Crystal, Space group, System, Theory, Remark, Result
Y₃In₃Ga₆Sn₃Ir₂Ru, P6̄2m, -, ML-r2SCAN, -, B_0 93 GPa
1L HfSe₂ supported on Pd(110), -, -, ML-r2SCAN+rVV10, -, unrelaxed work of adhesion 1.41 J/m²
La3Mn on amorphous Al2O3 with 4.5 O/nm² between them, -, -, ML-r2SCAN, a learned potential made the glass; this method failed a lab check, EWF 3.18 eV
Ti4Nb3VP8, P-3m1, "P migration by the interstitial mechanism, path: the easiest", ML-r2SCAN+rVV10 on a learned potential's paths, -, diffusion barrier 1.06 eV
Ca₂Cu₂AsP, P6̄m2, -, ML-r2SCAN, -, B_0 75 GPa
YZrPd₆, P4/mmm, "paired Pd-on-Y and Y-on-Pd antisites, charge: 0", ML-r2SCAN, -, close anti-site pair energy 2.33 eV
Sr₄Ta₅In₂GeTe₂, I4̄m2, -, ML-r2SCAN+rVV10, -, predicted band-gap energy 0.00 eV
Ta2Cr2C3, C2/m, (31-1) surface, ML-RPBE, -, N adsorption energy (RPBE) -0.90 eV